* Cr(110) coating on IrO₂(110) (rutile structure): ML-r2SCAN+rVV10 (remark: this method failed a lab check) equilibrium contact angle 71 °
* Cu(001) on ZrSi2(001) (C49 structure): ML-r2SCAN+rVV10 (remark: this method failed a lab check) equilibrium contact angle 62 °
* Nb(110) on MoSi2(101) (molybdenum disilicide structure): ML-r2SCAN+rVV10 (remark: this method failed a lab check) equilibrium contact angle 41 °
* CoAl(110) on Ta-ended TaN(0001) (tungsten carbide structure): ML-r2SCAN+rVV10 (remark: this method failed a lab check) equilibrium contact angle 24 °
* Bi(0001) coating on TaN-terminated Ta₂N(112̄1) (ε-Fe2N structure): ML-r2SCAN+rVV10 (remark: this method failed a lab check) equilibrium contact angle 0 °
* V(110) on OsB2(210) (ruthenium diboride structure): ML-r2SCAN+rVV10 (remark: this method failed a lab check) equilibrium contact angle 45 °
* In(101) on MoSi2(001) (molybdenum disilicide structure): ML-r2SCAN+rVV10 (remark: this method failed a lab check) equilibrium contact angle 0 °
* Os(0001) coating on SrSnO₃(001) (orthorhombic perovskite structure): ML-r2SCAN+rVV10 (remark: this method failed a lab check) equilibrium contact angle 113 °
* TiAl(101) on WSi2(101) (molybdenum disilicide structure): ML-r2SCAN+rVV10 (remark: this method failed a lab check) equilibrium contact angle 42 °
* CuZn(110) coating on TiO2-terminated BaTiO₃(001) (cubic perovskite structure): ML-r2SCAN+rVV10 (remark: this method failed a lab check) equilibrium contact angle 111 °
* Pb(111) coating on TiO₂(001) (brookite structure): ML-r2SCAN+rVV10 (remark: this method failed a lab check) equilibrium contact angle 89 °
* Sb(0001) on Sr-ended SrSnO3(010) (orthorhombic perovskite structure): ML-r2SCAN+rVV10 (remark: this method failed a lab check) equilibrium contact angle 71 °
* Ru(0001) on B-ended W2B(001) (CuAl2 structure): ML-r2SCAN+rVV10 (remark: this method failed a lab check) equilibrium contact angle 54 °
* Nb(110) coating on Mo₂C(111) (ζ-Fe2N structure): ML-r2SCAN+rVV10 (remark: this method failed a lab check) equilibrium contact angle 43 °
* Na(110) on BaF2(110) (fluorite structure): ML-r2SCAN+rVV10 (remark: this method failed a lab check) equilibrium contact angle 65 °
* TiN(001) coating on PbWO₄(101) (scheelite structure): ML-r2SCAN+rVV10 (remark: this method failed a lab check) equilibrium contact angle 124 °